Learned estimates of DFT results for materials that may not exist (not calculations).

| crystal | space group | system | method | remark | result |
|---|---|---|---|---|---|
| Nb9Ir6Pt2Au | R3 | - | ML-r2SCAN | - | shear modulus of elasticity 102 GPa |
| Cmcm ZrSi2(010) on Pnnm RuAs2(101) | - | - | ML-r2SCAN+rVV10 with HSE06 band edges | this method failed a lab check | Schottky barrier Φn 0.47 eV |
| ZnPtO3 | R-3 | nickel-for-zinc substitution | ML-DD-RSH-CAM | further charges may be stable | ε(0/-) − Ev 3.55 eV |
| LaTaGe3 | P6_3/mmc | paired La-on-Ta and Ta-on-La antisites, charge: 0 | ML-r2SCAN | - | close anti-site pair energy 4.31 eV |
| BiAg6Al3 | P2_1/m | - | ML-r2SCAN | - | bulk modulus 88 GPa |
| amorphous Ti63Y37 oxide | - | - | ML-r2SCAN+rVV10 | a learned potential made the glass | mass density (ρ) 4.48 g cm⁻³ |
| Ga(NH3)I3 | P-1 | (011) slab, from the bulk band edges | ML-r2SCAN+rVV10 | - | ionization energy 6.15 eV |
| triclinic Te3SeO8(001) on top of 6H SiC(10-10), coincidence cell 3 | - | - | ML-r2SCAN+rVV10 with HSE06 band edges | - | valence-band offset (Te3SeO8 minus SiC) -0.74 eV |
| interface of InxGa1−xP (x = 0.875) with In0.5625Al0.25Ga0.1875As0.1875P0.8125 (substrate: GaAs(001)) | - | - | ML-HSE06+SOC | this method failed a lab check | valence-band offset (In0.875Ga0.125P minus In0.5625Al0.25Ga0.1875As0.1875P0.8125) 0.11 eV |
| amorphous GeSbSe (atomic ratio Ge:Sb:Se = 11:17:72) | - | - | ML-r2SCAN+rVV10 | a learned potential made the glass | formation energy per atom (E_form) -0.12 eV atom⁻¹ |
| ordered Zn0.5Cd0.5GeAs2 | I-4 | antisite cadmium on the zinc sublattice, in the growth limit that most favours this defect | ML-r2SCAN+rVV10 with HSE06 band edges | further charges may be stable | energy of defect formation with the Fermi level at the gap centre 0.03 eV |
| Ba4AuTe3 | Pmmm | - | ML-r2SCAN+rVV10 | - | ωp 1.85 eV |